Machine-learning estimates, not calculations

When Sr2Nb2O7(010) [Cmc2_1] on GaP(110) [F-43m] is calculated with ML-r²SCAN+rVV10, the work of separation is 0.93 J/m².
When Cr3C(010) [Pnma] on Co2AlSi2(0001) [P-3m1] is calculated with ML-r²SCAN+rVV10, the work of separation is 5.46 J/m².
We ran ML-r²SCAN+rVV10 on AuZn(110) [Pm-3m] on HfGeTe4(010) [Cmc2_1] (remark: this method failed a lab check: work of separation) and found that its work of separation is 0.65 J/m².
When MgPd(111) [Pm-3m] on Tl(0001) [P6_3/mmc] is calculated with ML-r²SCAN+rVV10, the work of separation is 1.86 J/m².
We ran ML-r²SCAN+rVV10 on ScS(100) [Fm-3m] on Ti6Ge5(010) [Ibam] and found that its work of separation is 1.52 J/m².
When CaF2(111) [Fm-3m] on Ca3BiN(110) [Pm-3m] is calculated with ML-r²SCAN+rVV10, the work of separation is 0.56 J/m².
When Cmce Ga(100) on Pm-3m TmIn3(100) is calculated with ML-r²SCAN+rVV10, the work of separation is 1.68 J/m².
We ran ML-r²SCAN+rVV10 on P4mm PbTiO3(100) on I4/mmm Dy2O2Te(103) and found that its work of separation is 1.67 J/m².
We ran ML-r²SCAN+rVV10 on Pm-3m CuAu3(100) on P4/nmm CaHBr(001) (remark: this method failed a lab check: work of separation) and found that its work of separation is 0.42 J/m².
When NdCd(110) [Pm-3m] on NaLuS2(10-14) [R-3m] is calculated with ML-r²SCAN+rVV10 (remark: this method failed a lab check: work of separation), the work of separation is 1.07 J/m².
When Mn2Au(001) [I4/mmm] on Pt(111) [Fm-3m] is calculated with ML-r²SCAN+rVV10, the work of separation is 4.44 J/m².
When Pm-3m Ti3AlN(110) on P4/mmm PdHg(101) is calculated with ML-r²SCAN+rVV10, the work of separation is 3.36 J/m².